Surrogate-model predictions

At the surrogate r²SCAN+rVV10 level, rhombohedral Al2O3(01-12) with a TaO2(100) overlayer (remark: this method failed a lab check: work of separation) shows an ideal work of separation of 1.1 J/m2.